Rough figures, taken from calculations and perturbed at random

Q: What does approximate HSE06 give for tin incorporated on the silicon sublattice adjacent to an oxygen interstitial (Sn(Si)–O(i)) in quartz (SiO2) (space group P3_221, trigonal) (remark: the host may rearrange around Sn_Si–O_i(-1))?
A: The binding energy of the complex for Sn(Si)^0 + O(i)^-1 -> (Sn(Si)-O(i))^-1 (positive means attraction) is 0.62 eV.

Q: What does approximate HSE06 give for yttrium incorporated on the hafnium sublattice adjacent to an oxygen vacancy (Y(Hf)–V(O)) in polar orthorhombic HfO2 (space group Pca2_1, orthorhombic)?
A: The binding energy of the complex for Y(Hf)^-1 + V(O)^-2 -> (Y(Hf)-V(O))^-3 (positive means attraction) is -0.3 eV.

Task: estimate the approximate HSE06 result for interstitial F next to interstitial H in CaF2 (space group Fm-3m).
Answer: (0/+1) charge transition level above the VBM 0.94 eV

Task: estimate the approximate r²SCAN result for palladium hopping between interstitial positions in cubic MgO (space group Fm-3m, cubic) (rock-salt, q = +2).
Answer: three-dimensional migration energy 1.56 eV

Task: estimate the approximate HSE06 result for the sulfur–vacancy pair (S(Ge)–V(Ge)) in diamond-cubic Ge.
Answer: binding energy of the complex for S(Ge)^+1 + V(Ge)^-2 -> (S(Ge)-V(Ge))^-1 (positive means attraction) 2.18 eV

Task: estimate the approximate HSE06 result for Al on Zr's site next to interstitial F in monoclinic ZrO2 (space group P21/c) (remark: Al_Zr–F_i(0) can rearrange into a lower defect; Al_Zr–F_i can rearrange into a lower defect; the host may rearrange around F_i(0); F_i can rearrange into a lower defect).
Answer: binding energy of the complex for neutral defects (positive means attraction) 2.06 eV

Q: What does approximate HSE06 give for carbon incorporated on the nitrogen sublattice adjacent to lithium incorporated on the gallium sublattice (C(N)–Li(Ga)) in wurtzite GaN (space group P6_3mc, hexagonal) (remark: C_N–Li_Ga can rearrange into a lower defect)?
A: The binding energy of the complex for C(N)^+1 + Li(Ga)^0 -> (C(N)-Li(Ga))^+1 (positive means attraction) is 2.94 eV.

Task: estimate the approximate r²SCAN result for Ca migration by the interstitial mechanism in YF3 (space group Pnma) (orthorhombic, charge +2).
Answer: migration energy barrier along the [0 1 0] direction 1.1 eV

Q: What does approximate HSE06 give for a substitutional sulfur dopant adjacent to a substitutional sulfur dopant (S(C)–S(C)) in cubic C (space group Fd-3m, cubic)?
A: The (0/+1) charge transition level above the VBM is 3.4 eV.

Q: What does approximate r²SCAN give for Cr migration by the interstitial mechanism in LaAlO3 (space group R-3c) (rhombohedral, charge +2, unpaired electrons: 4)?
A: The three-dimensional migration energy is 2.2 eV.

Task: estimate the approximate r²SCAN result for bromine hopping between interstitial positions in tetragonal InGaAs2 (space group P-4m2, tetragonal) (ordered zinc-blende, q = -1).
Answer: E_mig within the (0 0 1) plane 1.6 eV

Task: estimate the approximate HSE06 result for nitrogen incorporated on the oxygen sublattice adjacent to phosphorus incorporated on the silicon sublattice (N(O)–P(Si)) in zircon (ZrSiO4).
Answer: binding energy of the complex for N(O)^-1 + P(Si)^-1 -> (N(O)-P(Si))^-2 (positive means attraction) 0.23 eV

Task: estimate the approximate HSE06 result for Zr on Ga's site next to interstitial O in β-Ga2O3 (space group C2/m).
Answer: (−1/+1) charge transition level above the VBM 2.44 eV

Q: What does approximate HSE06 give for niobium incorporated on the tin sublattice adjacent to an oxygen vacancy (Nb(Sn)–V(O)) in cassiterite (SnO2)?
A: The binding energy of the complex for Nb(Sn)^+1 + V(O)^0 -> (Nb(Sn)-V(O))^+1 (positive means attraction) is -0.6 eV.

Q: What does approximate HSE06 give for interstitial hydrogen adjacent to interstitial oxygen (H(i)–O(i)) in beta-Si3N4?
A: The binding energy of the complex for Fermi energy at the valence band edge (positive means attraction) is 0.21 eV.

Q: What does approximate HSE06 give for tin incorporated on the gallium sublattice adjacent to interstitial fluorine (Sn(Ga)–F(i)) in monoclinic InGaZnO4 (space group P2/m, monoclinic) (compositionally ordered alloy)?
A: The (0/+1) charge transition level above the VBM is 0.62 eV.

Task: estimate the approximate HSE06 result for lanthanum incorporated on the hafnium sublattice adjacent to interstitial hydrogen (La(Hf)–H(i)) in monoclinic HfZrO4 (space group Pc, monoclinic) (compositionally ordered alloy) (remark: the host may rearrange around La_Hf–H_i(+2); the host may rearrange around La_Hf(+1)).
Answer: binding energy of the complex for La(Hf)^+1 + H(i)^+1 -> (La(Hf)-H(i))^+2 (positive means attraction) -0.2 eV

Q: What does approximate HSE06 give for carbon incorporated on the oxygen sublattice adjacent to germanium incorporated on the aluminum sublattice (C(O)–Ge(Al)) in alpha-Al2O3 (remark: C_O–Ge_Al(+4) may not be converged; C_O–Ge_Al(+3) has rearranged away from the named sites; the host may rearrange around C_O–Ge_Al(+4))?
A: The (+3/+4) charge transition level above the VBM is 0.97 eV.

Task: estimate the approximate HSE06 result for Zr on Al's site next to interstitial H in wurtzite AlN (space group P63mc).
Answer: binding energy of the complex for Fermi energy at the valence band edge (positive means attraction) -0.62 eV

Q: What does approximate HSE06 give for an oxygen vacancy (V(O)) in bixbyite In2O3 (space group Ia-3, cubic) (remark: at or just beyond a band edge in HSE06)?
A: The (0/+1) charge transition level above the VBM is 2.61 eV.

Task: estimate the approximate HSE06 result for a substitutional bismuth dopant adjacent to a substitutional carbon dopant (Bi(Si)–C(Si)) in diamond cubic Si.
Answer: acceptor ionization energy (−1/0) 0.53 eV

Q: What does approximate HSE06 give for Ga on Si's site next to interstitial O in 4H-SiC (space group P63mc)?
A: The (−3/−1) charge transition level above the VBM is 2.64 eV.

Task: estimate the approximate HSE06 result for silicon incorporated on the gallium sublattice adjacent to zinc incorporated on the gallium sublattice (Si(Ga)–Zn(Ga)) in zinc-blende GaAs.
Answer: binding energy of the complex for Fermi energy at the valence band edge (positive means attraction) 0.31 eV

Task: estimate the approximate r²SCAN result for migration of the Fe(Y)–V(Y) pair in cubic Y2O3 (space group Ia-3, cubic) (bixbyite, q = -3, unpaired electrons: 5).
Answer: three-dimensional migration energy 2.51 eV

Q: What does approximate HSE06 give for magnesium incorporated on the boron sublattice adjacent to sulfur incorporated on the nitrogen sublattice (Mg(B)–S(N)) in c-BN?
A: The binding energy of the complex for Mg(B)^-1 + S(N)^+1 -> (Mg(B)-S(N))^0 (positive means attraction) is -0.27 eV.

Task: estimate the approximate HSE06 result for silicon incorporated on the arsenic sublattice adjacent to a boron vacancy (Si(As)–V(B)) in cubic BAs (remark: at or just beyond a band edge in HSE06).
Answer: (0/+1) charge transition level above the VBM 0.19 eV

Task: estimate the approximate r²SCAN result for Cu migration by the interstitial mechanism in Sc2O3 (space group Ia-3) (bixbyite, charge +2, unpaired electrons: 1).
Answer: three-dimensional migration energy 0.99 eV

Q: What does approximate r²SCAN give for migration of the B(La)–V(La) pair in trigonal La2O3 (space group P-3m1, trigonal) (hexagonal, q = -3)?
A: The E_mig within the (0 0 1) plane is 1.34 eV.

Task: estimate the approximate HSE06 result for palladium hopping between interstitial positions in tetragonal HfSiO4 (space group I4_1/amd, tetragonal) (zircon-type, q = 0).
Answer: migration energy barrier along the [0 0 1] direction 0.01 eV

Q: What does approximate HSE06 give for sodium incorporated on the zinc sublattice adjacent to sodium incorporated on the zinc sublattice (Na(Zn)–Na(Zn)) in zincite (ZnO)?
A: The (−2/−1) charge transition level above the VBM is 0.51 eV.

Q: What does approximate HSE06 give for O on P's site next to O on P's site in zinc-blende GaP (space group F-43m)?
A: The binding energy of the complex for O(P)^+1 + O(P)^+1 -> (O(P)-O(P))^+2 (positive means attraction) is 0.27 eV.

Q: What does approximate HSE06 give for chlorine incorporated on the selenium sublattice adjacent to chlorine incorporated on the selenium sublattice (Cl(Se)–Cl(Se)) in 2H-WSe2 (space group P6_3/mmc, hexagonal)?
A: The binding energy of the complex for Cl(Se)^0 + Cl(Se)^0 -> (Cl(Se)-Cl(Se))^0 (positive means attraction) is -0.01 eV.